# ML estimates for known or invented materials

1. Mg$_2$Fe(PO$_4$)$_2$ (P$\bar{1}$): ML-r2SCAN+U shear modulus 49 GPa
2. film of Os(0001) on Sn-terminated 211 MAX-structured Ti$_2$SnC(0001): ML-r2SCAN+rVV10 (remark: this method failed a lab check) work of separation 3.44 J/m²
3. Sn2Mn5O12 (C2/m): ML-r2SCAN+U+rVV10 formation energy -1.89 eV per atom
4. β-(In$_{0.25}$Ga$_{0.75}$)$_2$O$_3$/β-Al$_{0.5}$In$_{0.25}$Ga$_{1.25}$O$_3$ heterojunction on β-Ga$_2$O$_3$(001): an ML model of a dielectric-dependent hybrid with spin–orbit coupling (remark: this method failed a lab check) hole barrier from the first layer into the second 0.05 eV
5. In$_7$GaSb$_8$ (F$\bar{4}$3m): ML-r2SCAN+rVV10 hole mass 0.35 m_e
6. Mg3PdAu2 (P4/mmm), (112) surface: ML-r²SCAN surface energy 1.08 J/m²
7. InGaP (In fraction 0.5625)/ZnSeTe (Te fraction 0.25) heterojunction on AlAs$_{0.3125}$Sb$_{0.6875}$(001): ML-HSE06 with spin–orbit coupling (remark: this method failed a lab check) hole barrier from the first layer into the second 0.19 eV
8. TcC (P$\bar{6}$m2): ML-r²SCAN resistivity at 300 K 8.9 μΩ cm
9. GaAs0.9375P0.0625/In0.4375Ga0.5625As on InP(001): ML-HSE06 with spin–orbit coupling (remark: this method failed a lab check) electron barrier from the first layer into the second -0.23 eV
10. InSbO$_4$ (P2$_1$/c), Mg substitutional on In: ML-r2SCAN with HSE06 band edges (remark: further charges may be stable) transition level above valence band (+1/0) 0.25 eV
11. a-Zr$_{0.81}$Si$_{0.1}$Pb$_{0.09}$O$_{1.91}$: ML-r²SCAN (remark: a learned potential made the glass) static dielectric constant 21.5
12. Li$_4$WO$_5$ (P$\bar{1}$), Ta substitutional on W: ML-DD-RSH-CAM (remark: further charges may be stable) transition level above valence band (0/-1) 2.35 eV